Surrogate-model predictions

When C on Al's site next to C on La's site in rhombohedral LaAlO3 is calculated with ML-HSE06 (remark: shallow levels aren't counted), the +3/+2 transition level relative to the CBM (downward) is 4.78 eV. When Mg on Si's site next to Sc on Si's site in orthorhombic Si2N2O is calculated with ML-HSE06 (remark: shallow levels aren't counted), the +1/0 transition level relative to the CBM (downward) is 6.25 eV. We ran surrogate HSE06 on a complex of Fe at a Mg site and substitutional Zn on the Mg sublattice in B1 MgO (remark: shallow levels aren't counted) and found that its transition level below conduction band (-1/-2) is 0.14 eV. We ran ML-HSE06 on Si at a site normally held by O as a nearest neighbour of one Ca atom in place of a host Hf atom in monoclinic HfO2 (P21/c) (remark: shallow levels aren't counted) and found that its charge transition level (+2/0) below the conduction band minimum is 2.53 eV. When Re occupying one Ca site paired with one Zr atom in place of a host Ca atom at nearest-neighbour distance in fluorite CaF2 is calculated with estimated HSE06 (remark: shallow levels aren't counted), the -1/-2 thermodynamic level below the CBM is 0.54 eV. When the Li_Hf-V_O complex in HfZrO4 (Pc) (an ordered alloy) is calculated with ML-HSE06 (remark: shallow levels aren't counted), the transition level below conduction band (-2/-3) is 0.68 eV. When N substituting for O with substitutional W on the Al site as its nearest neighbour in α-Al2O3 is calculated with estimated HSE06 (remark: shallow levels aren't counted), the E_C − ε(+6/+4) is 8.09 eV. When the Sb_Ge-Zn_Ge pair in tetragonal GeO2 is calculated with ML-predicted HSE06 (remark: shallow levels aren't counted), the 0/-1 level below the conduction band minimum is 2.85 eV. We ran ML-HSE06 on the nearest-neighbour pair of a single Ag atom replacing Mo and Ta substituting for Mo in bulk 2H-MoS2 (remark: shallow levels aren't counted) and found that its 0/-1 thermodynamic level below the CBM is 1.2 eV. When P in place of one Si atom next to a Co atom at an interstitial site in Si-I is calculated with ML-estimated HSE06 (remark: shallow levels aren't counted), the ε(+1/0) measured down from the conduction band edge is 0.29 eV. When the F_i defect and a single Te atom replacing C side by side in cubic diamond (C) is calculated with surrogate HSE06 (remark: shallow levels aren't counted), the 0/-1 level below the conduction band minimum is 1.03 eV. We ran ML-estimated HSE06 on the Ba_Ti-Zn_Sr complex in tetragonal SrTiO3 (remark: shallow levels aren't counted) and found that its E_C − ε(0/-2) is 1.87 eV. When one Ta atom in place of a host W atom and the Ag_W substitutional defect on neighbouring sites in 2H-WS2 (P63/mmc) is calculated with ML-estimated HSE06 (remark: shallow levels aren't counted), the ε(-2/-3) measured down from the conduction band edge is 0.14 eV. When As at a site normally held by O immediately neighbouring Sn at a site normally held by Si in α-quartz SiO2 is calculated with estimated HSE06 (remark: shallow levels aren't counted), the -1/-2 thermodynamic level below the CBM is 0.1 eV. When a P_Zr substitution paired with a H interstitial in monoclinic ZrO2 (P21/c) is calculated with estimated HSE06 (remark: shallow levels aren't counted), the charge transition level (0/-2) below the conduction band minimum is 0.61 eV. When Be on C's site next to interstitial O in 4H-SiC is calculated with ML-predicted HSE06 (remark: shallow levels aren't counted), the 0/-1 level below the conduction band minimum is 1.22 eV. When the Co_i-N_i complex in wurtzite GaN is calculated with estimated HSE06 (remark: shallow levels aren't counted), the +2/+1 transition level relative to the CBM (downward) is 1.87 eV. When a Be interstitial beside Fe at a Ti site in rutile TiO2 is calculated with surrogate HSE06 (remark: shallow levels aren't counted), the +2/+1 transition level relative to the CBM (downward) is 2.46 eV. We ran ML-estimated HSE06 on a Ga_P substitution beside copper replacing an indium atom in zinc-blende InP (remark: shallow levels aren't counted) and found that its distance of the 0/-1 level below the conduction band is 0.56 eV. We ran estimated HSE06 on Ag on the Ga sublattice next to one N atom in place of a host O atom in beta-Ga2O3 (C2/m) (remark: shallow levels aren't counted) and found that its -1/-2 level below the conduction band minimum is 1.48 eV. When Ga on W's site next to interstitial W in 2H-WSe2 (P63/mmc) is calculated with ML-HSE06 (remark: shallow levels aren't counted), the 0/-1 transition level relative to the CBM (downward) is 0.9 eV. We ran ML-HSE06 on the K_Al-Mn_Al pair in cubic AlAs (remark: shallow levels aren't counted) and found that its +1/0 thermodynamic level below the CBM is 1.78 eV. We ran ML-estimated HSE06 on the N_Si-Sb_Si pair in zinc-blende SiGe (an ordered alloy) (remark: shallow levels aren't counted) and found that its ε(+1/0) measured down from the conduction band edge is 0.77 eV. We ran estimated HSE06 on a complex of substitutional Br on the O sublattice and substitutional Ge on the La sublattice in A-type La2O3 (remark: shallow levels aren't counted) and found that its transition level below conduction band (+2/0) is 1.99 eV.